Approximate values from a learned model (not simulated directly)

Calculations on triclinic AgCrP2O8 in P-1 with ML-r²SCAN+U yield a bulk modulus K of 63 GPa.